Sr4PSe2Cl [I-42m]; ML-r2SCAN+rVV10; hole mass: 1.4 m_e
Ir<sub>6</sub>Ga<sub>3</sub>PuCa<sub>2</sub>C<sub>12</sub>N<sub>24</sub> [C2/c]; ML-r²SCAN; estimated band gap: 0.6 eV
cubic PbS(110)/tetragonal Ba<sub>2</sub>ZnN<sub>2</sub>(110) interface, lattice match 4; ML-r2SCAN+rVV10 (remark: this method failed a lab check); work of separation: 0.9 J/m²
monolayer WSSe (Se side down) on Ti2CCl2; ML-r2SCAN+rVV10; unrelaxed work of separation: 0.3 J/m²
strontium metaborate [Pnma], (011)-oriented surface, from the bulk band edges; ML-HSE06; ionization energy: 7.6 eV
Cu<sub>2</sub>SnGeO<sub>4</sub> [Pm]; ML-r²SCAN; mean lattice thermal conductivity with one isotope of each element at 300 K by the Boltzmann equation in r2SCAN: 4 W/(m K)
AgCuZn2 [Pmmn]; ML-r²SCAN; shear modulus: 37 GPa
copper cadmium bromide (Cu<sub>2</sub>CdBr<sub>4</sub>) [I-42m]; ML-r2SCAN+rVV10; bulk modulus: 26 GPa
Sr2Ca4Al6CdIr6 [P-6]; ML-r²SCAN; bulk modulus: 76 GPa
Mg<sub>3</sub>Ti<sub>2</sub>O<sub>9</sub>H<sub>4</sub> [P31m]; ML-r2SCAN+rVV10 (remark: without LO-TO splitting); highest zone-center phonon: 3608 cm⁻¹
SnBe<sub>2</sub>SiAs<sub>4</sub> [I-4], substitutional Ni impurity at the Be site; ML-HSE06 (remark: further charges may be stable); transition level above valence band (0/-1): 0.8 eV
Pd<sub>9</sub>Ge<sub>2</sub>Si [Immm], (011)-oriented surface; ML-r²SCAN; surface energy: 1.4 J/m²
amorphous SiO2/HfO2 with an oxide layer of 50% Hg and 50% Mo; ML-r²SCAN (remark: a learned potential made the glass; this method failed a lab check; the HfO2 is largely crystalline); threshold shift: -0.66 V
Y<sub>5</sub>Sn<sub>3</sub> contact on AlN(10-10); ML-r2SCAN with HSE06 band edges (remark: this method failed a lab check); electron barrier: 2.3 eV
Ni<sub>3</sub>B contact on AlP(110); ML-r2SCAN with HSE06 band edges (remark: this method failed a lab check); electron barrier: 0.7 eV
GeSi3 [P-4m2], Al on Ge's site; ML-r2SCAN with HSE06 band edges (remark: further charges may be stable); transition level above valence band (0/-1): 0.0 eV
Ga<sub>2</sub>SiSe [I-42d], substitutional Ge impurity at the Si site; ML-r2SCAN with HSE06 band edges (remark: further charges may be stable); transition level above valence band (0/-1): 1.6 eV
Ba3Sr2Ca2 [C2/m]; ML-r²SCAN; estimated band gap: 0.0 eV
intermetallic Sr<sub>3</sub>Au<sub>2</sub>Zn [Pmma]; ML-r²SCAN; plasma frequency: 3.8 eV
intermetallic ScNb<sub>2</sub> [I4/mmm]; ML-r²SCAN; bulk modulus: 106 GPa
Ti5Ru4Rh [P-3], (10-12) surface; ML-r2SCAN+rVV10; work function: 4.0 eV
calcium zinc arsenide (CaZn<sub>2</sub>As<sub>2</sub>) [P-3m1], native Zn interstitial, growth conditions giving the lowest defect formation energy; ML-r2SCAN+rVV10 with HSE06 band edges (remark: further charges may be stable); formation energy with Fermi level in mid gap: 2.2 eV
face-centered cubic Ag(100) contact on Sr<sub>4</sub>Ta<sub>2</sub>O<sub>9</sub>(0001) [P6<sub>3</sub>/m]; ML-r2SCAN+rVV10 with HSE06 band edges (remark: this method failed a lab check); electron barrier: 4.0 eV
CaBr<sub>2</sub>·2H<sub>2</sub>O [C2/c]; ML-HSE06; estimated band gap: 5.9 eV